Machine-learning estimates for materials that may not exist (not first-principles results).

- Re(0001)/1L PtSe₂ junction: ML-r2SCAN+rVV10 Wad (unrelaxed) 1.7 J m⁻²
- strontium cyanamide (I-42d, #122), N vacancy: ML-r2SCAN with HSE06 band edges (remark: further charges may be stable) (0/−) thermodynamic transition level above the valence band edge 4.3 eV
- PbSnC₄N₂H₁₆I₆ (P1, #1): ML-HSE06 optical dielectric constant 4.3
- hafnium diarsenide (P31m, #157): ML-r²SCAN intrinsic resistivity at 300 K 53 μΩ-cm
- AlBMnO₅ (P2₁/c, #14), V(O) migration, ion charge: -2, path: the easiest: ML-HSE06 on a learned potential's paths migration barrier 1.5 eV
- amorphous Ga₂₀Sb₂₆S₅₄: ML-r2SCAN+D3 (remark: a learned potential made the glass) ΔEf -0.4 eV/atom
- CaF₈Mg₂V (Cm, #8): ML-r2SCAN+U incompressibility 86 GPa
- O₁₂Ra₃Ti₄Zn (Im-3m, #229): ML-HSE06 optical dielectric constant 5.5
- Ni(111)/CaWO₄(112): ML-r2SCAN+rVV10 with HSE06 band edges electron barrier height 1.4 eV
- Ca7Zn9Fe7O26 (P3221), (10-10) surface: ML-r2SCAN+rVV10 surface energy per unit area 1.2 J m⁻²
- Ga₃Mg₁₀Sc₃ (Pnma, #62): ML-r²SCAN G-modulus 30 GPa
- amorphous Si56P29Zn15 oxynitride with 51% N: ML-r2SCAN with HSE06's shift (remark: a learned potential made the glass; this method failed a lab check) estimated optical band gap (Tauc) 4.7 eV
- Mn₂Na₂S₆Ti (C2/m, #12): ML-r²SCAN εs 25
- Mn₅Ni₅Zn₂ (P6₃/mmc, #194): ML-r²SCAN estimated energy band gap 0.0 eV
- orthorhombic YSi(010) contact to orthorhombic SrSnO₃(010): ML-r2SCAN+rVV10 with HSE06 band edges (remark: this method failed a lab check) electron barrier height -0.2 eV
- Ru3Ir (Pmmn), (101) surface: ML-r²SCAN surface energy per unit area 3.3 J m⁻²
- CaSnO₃/SrSn₀.₇₅Zr₀.₂₅O₃ heterojunction on PrScO₃(001): an ML model of a dielectric-dependent hybrid with spin–orbit coupling (remark: this method failed a lab check) hole barrier from the first layer into the second layer -0.1 eV
- O₅Ru₂Zr (Pnma, #62): ML-r2SCAN+rVV10 orientation-averaged linear expansion coefficient α(300 K) 6 ppm/°C
- Ni₅₉Ti₁₉La₁₇Nb₅ glass: ML-r²SCAN (remark: a learned potential made the glass) energy of formation -0.2 eV/atom
- Ga₄Sc₃Zn₄ (0 1 1) surface (Immm, #71): ML-r²SCAN electron work function 4.1 eV
- Zn2Mn2O5 (Cmmm): ML-r2SCAN+U E_f -1.8 eV/atom
- Fe₁₄GeMn (Cmmm, #65): ML-r²SCAN intrinsic resistivity at 300 K 26 μΩ-cm
- Mn₃N₃Ti (1 1 1) surface (Pm-3m, #221): ML-RPBE nitrogen adsorption energy calculated with the RPBE functional -0.3 eV
- InN₇P₄ (Pmn2₁, #31): ML-r2SCAN, quasi-harmonic to first order average linear CTE at 300 K (r2SCAN) 5 ppm/°C